Machine-learning estimates, not calculations

{"formula": "R-3c AlF3(10-14) on F-43m BAs(110)", "xc": "ML-estimated r2SCAN+rVV10", "work of separation W_sep [J/m^2]": 0.72}
{"formula": "R-3m La2GeI2(0001) on Pbca PdS2(001)", "xc": "ML-estimated r2SCAN+rVV10", "work of separation W_sep [J/m^2]": 0.27}
{"formula": "Ca(111) on B-terminated ZrB2(0001)", "xc": "ML-estimated r2SCAN+rVV10", "remark": "this method has passed no lab check, and failed one on pairs that react", "work of separation W_sep [J/m^2]": 3.89}
{"formula": "cubic LiZn(110) on rhombohedral ZnTiO3(10-14)", "xc": "ML-estimated r2SCAN+rVV10", "remark": "this method failed a lab check: work of separation", "work of separation W_sep [J/m^2]": 1.31}
{"formula": "TaN(11-20) (P-62m) on cubic SrHg(100)", "xc": "ML-estimated r2SCAN+rVV10", "work of separation W_sep [J/m^2]": 2.48}
{"formula": "Sc(0001) on KCl(001)", "xc": "ML-estimated r2SCAN+rVV10", "remark": "this method failed a lab check: a work of adhesion's change between two substrates", "work of separation W_sep [J/m^2]": 0.47}
{"formula": "I-42d CdSiAs2(101) on Fm-3m MnO(100)", "xc": "ML-estimated r2SCAN+rVV10", "work of separation W_sep [J/m^2]": 0.53}
{"formula": "cubic MgCu2(100) on tetragonal Ba2ZrS4(001)", "xc": "ML-estimated r2SCAN+rVV10", "remark": "this method failed a lab check: work of separation", "work of separation W_sep [J/m^2]": 1.39}